All results below come from a machine-learned surrogate that estimates what the named method would give; none is a calculation or measurement. Some random noise has been added.

Surrogate r2SCAN meta-GGA predicts the interface segregation energy for the FeCo$_{2}$Si (Heusler type)/Si(110) interface with a substitutional P atom (remark: an idealized interface) to be about -1.0 eV.
Estimated binding energy of the complex for neutral defects (isolated defects minus complex) for the (C_i + Si_O) complex in cassiterite (SnO2) (surrogate HSE06 hybrid DFT): 3.8 eV.
Checked the surrogate r2SCAN+rVV10 work of adhesion (energy per area to part the interface into relaxed surfaces, leaving the impurity where the energy is lower) for Pt(001) on WO$_{3}$(010) with C at a dose of 9.0e14 cm^-2 where the two meet (remark: this method failed a lab check: a work of adhesion's change between two substrates) and got 0.5 J m-2.
Checked the surrogate r2SCAN meta-GGA interface segregation energy for Cl at an interstitial site at the interface between ZrW$_{2}$ (relaxed from COD 1540828) and Si(111) (remark: an idealized interface) and got -3.53 eV.
Here the work of separation (relaxed separated slabs minus the joined interface, per unit area, with the impurity on its preferred side) for IrO$_{2}$(110) covered first with 7.0e14 atoms/cm² of N and then with Pd(001) (remark: not checked against measurements) is given by surrogate r2SCAN meta-GGA as 1.5 J m-2.
